Values estimated by a neural network for materials that may not exist (not calculations).

ML-r²SCAN run on La4Mn5Ga3Co2 [Cmmm] finished: bulk modulus = 61 GPa
ML-r²SCAN run on amorphous Al36Sb11Se53 (remark: a learned potential made the glass) finished: static dielectric constant = 11.9
ML-HSE06 with spin–orbit coupling run on CdS1−xSex (x = 0.4375)/InAs1−xPx (x = 0.375) interface grown on GaSb(110) (remark: this method failed a lab check) finished: electron barrier from the first layer into the second = -0.20 eV
ML-r²SCAN run on SiNi2 [Immm], (110) surface finished: adsorption energy of F by r2SCAN = -0.80 eV
ML-r2SCAN+rVV10 with HSE06 band edges run on cubic SrN2O6(110)/rhombohedral PrAlO3(10-14) heterostructure (remark: 4f levels left out) finished: valence offset (film less substrate) = -1.78 eV
ML-r2SCAN with HSE06 band edges run on Pd2As on 6H-SiC(000-1) (remark: this method failed a lab check) finished: electron barrier = 0.89 eV
ML-r²SCAN run on ZrNi3 on AlN(10-10) finished: interface energy = 1.90 J/m²
ML-r²SCAN run on amorphous Si79Sr21 oxide (remark: a learned potential made the glass) finished: formation energy = -3.00 eV/atom